| crystal | symmetry | case | theory | remark | defect formation energy at mid-gap [eV] |
|---|---|---|---|---|---|
| monoclinic Gd2MoO6 | - | molybdenum vacancy (VMo), Δμ at the growth limit of lowest defect ΔHf | ML-r2SCAN with HSE06 band edges | further charges may be stable | 5.74 |
| Tl2RaS2 | R-3m | barium-on-radium substitution (BaRa), Δμ at the growth limit of lowest defect ΔHf | ML-r2SCAN+rVV10 with HSE06 band edges | further charges may be stable | 0.01 |
| Ca3In2P4 | C2/c | indium self-interstitial (In_i), Δμ at the growth limit of lowest defect ΔHf | ML-r2SCAN with HSE06 band edges | further charges may be stable | 2.50 |
| CuZnP4O12 | C2/c | phosphorus self-interstitial (P_i), Δμ at the growth limit of lowest defect ΔHf | ML-r2SCAN with HSE06 band edges | further charges may be stable | 4.72 |
| Mo2SeS3 | Pm | interstitial S, in the growth that favours it most | ML-r2SCAN+rVV10 with HSE06 band edges | further charges may be stable | 3.30 |
| Mg2V3Sn3Te8 | P1 | chlorine-on-tellurium substitution (Cl_Te), Δμ at the growth limit of lowest defect ΔHf | ML-r2SCAN with HSE06 band edges | further charges may be stable | 1.01 |
| Mg3WN4 | Pm | oxygen-on-nitrogen substitution (ON), Δμ at the growth limit of lowest defect ΔHf | ML-r2SCAN with HSE06 band edges | further charges may be stable | 0.81 |
| Cd2ZnTe3 | Cc | Cd vacancy, in the growth that favours it most | ML-r2SCAN+rVV10 with HSE06 band edges | further charges may be stable | 0.94 |
| YTaO4 | P2/c | tungsten-on-tantalum substitution (WTa), Δμ at the growth limit of lowest defect ΔHf | ML-r2SCAN with HSE06 band edges | further charges may be stable | -0.44 |
| Ga32BiAs8P23 | P-42m | silicon-on-arsenic substitution (SiAs), Δμ at the growth limit of lowest defect ΔHf | ML-r2SCAN with HSE06 band edges | further charges may be stable | 0.08 |
| PbCd16Be7O24 | Pm | oxygen-on-lead antisite defect (OPb), Δμ at the growth limit of lowest defect ΔHf | ML-r2SCAN with HSE06 band edges | further charges may be stable | 2.92 |
| y-Y2Si2O7 | - | chlorine-on-oxygen substitution (ClO), Δμ at the growth limit of lowest defect ΔHf | ML-r2SCAN with HSE06 band edges | further charges may be stable | 1.44 |